Read every value below as a machine-learned estimate of what the stated method would give, not as a calculation or measurement. Some random noise has been added.

We report the surrogate HSE06 binding energy (separated minus paired, all defects neutral) for the O_i defect with O substituting for S as its nearest neighbour in zinc-blende ZnS as 0.9 eV.
Here the binding energy (separated minus paired, all defects neutral) for one Bi atom in place of a host Se atom directly beside the Se vacancy in ZnSe is given by surrogate HSE06 as 2.4 eV.
If surrogate HSE06 is used for HfSiO4 with Pt at an interstitial site sitting right next to Mn on the Si sublattice, the resulting defect-pair binding energy (all species neutral, positive for attraction) is 5.8 eV.
In this work, the binding energy (separated minus paired, all defects neutral) for a single Mn interstitial in the first coordination shell of W at an interstitial site in α-Al2O3 at the surrogate HSE06 level is 0.27 eV.
